Surrogate-model predictions

Q: What does ML-HSE give for the P–W complex (PHf–WHf) in o-HfO2 in Pca21 (remark: shallow levels aren't counted)?
A: The (+/-) CTL above the VBM is 4.19 eV.

Task: estimate the surrogate HSE result for the As–Nb complex (AsN–NbGa) in GaN (remark: shallow levels aren't counted).
Answer: (+/0) CTL above the VBM 2.59 eV

Task: estimate the ML-HSE result for S substituting for O complexed with the vanadium interstitial in baddeleyite (ZrO2) (remark: shallow levels aren't counted).
Answer: (5+/3+) CTL above the VBM 1.47 eV

Q: What does ML-estimated HSE give for the W–Zn complex (WHf–ZnHf) in ordered Hf0.5Zr0.5O2 in Pc (alloy in an ordered configuration) (remark: shallow levels aren't counted)?
A: The (4+/3+) CTL above the VBM is 0.15 eV.

Task: estimate the surrogate HSE result for Bi on Si's site next to Pd on Si's site in diamond cubic Si in Fd-3m (remark: shallow levels aren't counted).
Answer: (+/0) CTL above the VBM 0.5 eV

Q: What does estimated HSE give for the Cl–vacancy complex (ClSi–VC) in 4H-SiC in P63mc (remark: shallow levels aren't counted)?
A: The (+/0) CTL above the VBM is 1.87 eV.

Q: What does estimated HSE give for the Cl–Cl complex (ClAs–ClAs) in GaAs (remark: shallow levels aren't counted)?
A: The (4+/2+) CTL above the VBM is 0.18 eV.

Q: What does ML-predicted HSE give for the Au–Sb complex (AuSi–SbSi) in zincblende Si0.5Ge0.5 in F-43m (alloy in an ordered configuration) (remark: shallow levels aren't counted)?
A: The (0/-) CTL above the VBM is 0.63 eV.

Q: What does ML-estimated HSE give for the Ag–As complex (AgZn–AsGa) in InGaZnO4 in P2/m (alloy in an ordered configuration) (remark: shallow levels aren't counted)?
A: The (2+/+) CTL above the VBM is 0.33 eV.

Q: What does ML-predicted HSE give for the Cd–O complex (Cd(Si)–O(i)) in α-quartz SiO2 in P3221 (remark: shallow levels aren't counted)?
A: The (2-/4-) CTL above the VBM is 5.58 eV.

Task: estimate the ML-predicted HSE result for the C interstitial complexed with the vanadium interstitial in alpha-Al2O3 in R-3c (remark: shallow levels aren't counted).
Answer: (-/2-) CTL above the VBM 7.46 eV

Q: What does ML-HSE give for the Si–Mn complex (Si(N)–Mn(i)) in AlN (remark: shallow levels aren't counted)?
A: The (0/-) CTL above the VBM is 4.36 eV.

Q: What does ML-predicted HSE give for In on Ti's site next to interstitial Li in rutile TiO2 in P42/mnm (remark: shallow levels aren't counted)?
A: The (+/0) CTL above the VBM is 0.31 eV.

Task: estimate the surrogate HSE result for the Mn–Mn complex (Mn(i)–Mn(i)) in ZnO (remark: shallow levels aren't counted).
Answer: (2+/+) CTL above the VBM 1.79 eV

Task: estimate the estimated HSE result for As on O's site next to Hf on In's site in bixbyite In2O3 in Ia-3 (remark: shallow levels aren't counted).
Answer: (4+/2+) CTL above the VBM 1.17 eV

Task: estimate the estimated HSE result for the Nb–P complex (NbSi–PSi) in β-Si3N4 (remark: shallow levels aren't counted).
Answer: (2+/+) CTL above the VBM 2.41 eV

Task: estimate the ML-estimated HSE result for the B–C complex (BSi–CSi) in hafnon (HfSiO4) (remark: shallow levels aren't counted).
Answer: (2+/+) CTL above the VBM 0.43 eV

Task: estimate the ML-HSE result for the Y–Co complex (Y(Sn)–Co(i)) in rutile SnO2 in P42/mnm (remark: shallow levels aren't counted).
Answer: (+/0) CTL above the VBM 2.54 eV

Task: estimate the ML-estimated HSE result for the Si–Sr complex (SiLa–SrLa) in rhombohedral perovskite LaAlO3 (remark: shallow levels aren't counted).
Answer: (0/2-) CTL above the VBM 4.74 eV

Task: estimate the surrogate HSE result for the In–Sr complex (InGe–SrGe) in rutile GeO2 in P42/mnm (remark: shallow levels aren't counted).
Answer: (0/-) CTL above the VBM 0.79 eV

Task: estimate the surrogate HSE result for the N–Sr complex (NO–SrY) in cubic Y2O3 in Ia-3 (remark: shallow levels aren't counted).
Answer: (3+/+) CTL above the VBM 1.59 eV